Learned estimates of DFT results for materials that may not exist

[ML-r²SCAN+rVV10] Bi(0001) on LaAlO3(10−14) (rhombohedral perovskite structure) (remark: this method failed a lab check): reversible work per unit area to separate the interface into two free surfaces = 0.4 J/m2
[ML-r²SCAN+rVV10] interface between Tl(0001) and LaAlO3(11−20) (rhombohedral perovskite structure) (remark: this method failed a lab check): reversible work per unit area to separate the interface into two free surfaces = 0.5 J/m2
[ML-r²SCAN+rVV10] Mg(0001) on MoN(0001) (δ-MoN structure) (remark: this method failed a lab check): reversible work per unit area to separate the interface into two free surfaces = 3.0 J/m2
[ML-r²SCAN+rVV10] interface between Na(110) and YTaO4(010) (M′-fergusonite structure) (remark: this method failed a lab check): reversible work per unit area to separate the interface into two free surfaces = 0.5 J/m2
[ML-r²SCAN+rVV10] Cr(110) on Al2SiO5(001) (andalusite structure) (remark: this method failed a lab check): reversible work per unit area to separate the interface into two free surfaces = 1.5 J/m2
[ML-r²SCAN+rVV10] Na(110) on In2O3(0001) (corundum structure) (remark: this method failed a lab check): reversible work per unit area to separate the interface into two free surfaces = 1.7 J/m2
[ML-r²SCAN+rVV10] interface between Ta(110) and Zr-terminated ZrB2(0001) (aluminium diboride structure) (remark: this method failed a lab check): reversible work per unit area to separate the interface into two free surfaces = 4.5 J/m2
[ML-r²SCAN+rVV10] In(101) on B-ended ReB2(0001) (rhenium diboride structure) (remark: this method failed a lab check): reversible work per unit area to separate the interface into two free surfaces = 1.1 J/m2
[ML-r²SCAN+rVV10] Sb(0001) on Ti2N(111) (anti-rutile structure) (remark: this method failed a lab check): reversible work per unit area to separate the interface into two free surfaces = 1.3 J/m2
[ML-r²SCAN+rVV10] interface between Rh(001) and NbO(110) (niobium monoxide structure) (remark: this method failed a lab check): reversible work per unit area to separate the interface into two free surfaces = 4.2 J/m2
[ML-r²SCAN+rVV10] interface between Ru(0001) and YOF(0001) (rhombohedral oxyfluoride structure) (remark: this method failed a lab check): reversible work per unit area to separate the interface into two free surfaces = 0.6 J/m2
[ML-r²SCAN+rVV10] Ag(111) on MgSiN2(010) (β-NaFeO2 structure) (remark: this method failed a lab check): reversible work per unit area to separate the interface into two free surfaces = 1.0 J/m2
[ML-r²SCAN+rVV10] interface between Pt3Sn(111) and YF3(010) (β-YF3 structure) (remark: this method failed a lab check): reversible work per unit area to separate the interface into two free surfaces = 0.4 J/m2
[ML-r²SCAN+rVV10] interface between Ir(001) and V-terminated VB2(0001) (aluminium diboride structure) (remark: this method failed a lab check): reversible work per unit area to separate the interface into two free surfaces = 6.6 J/m2
[ML-r²SCAN+rVV10] interface between Ba(110) and NaF(110) (rock salt structure) (remark: this method failed a lab check): reversible work per unit area to separate the interface into two free surfaces = 0.6 J/m2
[ML-r²SCAN+rVV10] interface between Sr(111) and Al2O3(0001) (corundum structure) (remark: this method failed a lab check): reversible work per unit area to separate the interface into two free surfaces = 1.5 J/m2
[ML-r²SCAN+rVV10] interface between V(110) and Ta-terminated Ta2B(001) (CuAl2 structure) (remark: this method failed a lab check): reversible work per unit area to separate the interface into two free surfaces = 5.0 J/m2
[ML-r²SCAN+rVV10] interface between Na(110) and Mo-terminated MoB2(0001) (rhombohedral MoB2 structure) (remark: this method failed a lab check): reversible work per unit area to separate the interface into two free surfaces = 1.5 J/m2
[ML-r²SCAN+rVV10] interface between V(110) and MgTiO3(0001) (ilmenite structure) (remark: this method failed a lab check): reversible work per unit area to separate the interface into two free surfaces = 2.2 J/m2
[ML-r²SCAN+rVV10] interface between Ta(110) and B-terminated ReB2(0001) (rhenium diboride structure) (remark: this method failed a lab check): reversible work per unit area to separate the interface into two free surfaces = 5.3 J/m2
[ML-r²SCAN+rVV10] TiN(001) on LaB6(111) (calcium hexaboride structure) (remark: this method failed a lab check): reversible work per unit area to separate the interface into two free surfaces = 1.2 J/m2
[ML-r²SCAN+rVV10] interface between K(110) and KBr(110) (rock salt structure) (remark: this method failed a lab check): reversible work per unit area to separate the interface into two free surfaces = 0.2 J/m2
[ML-r²SCAN+rVV10] interface between Pd(001) and MoSi2(101) (molybdenum disilicide structure) (remark: this method failed a lab check): reversible work per unit area to separate the interface into two free surfaces = 4.5 J/m2
[ML-r²SCAN+rVV10] W(110) on NaF(110) (rock salt structure) (remark: this method failed a lab check): reversible work per unit area to separate the interface into two free surfaces = 0.8 J/m2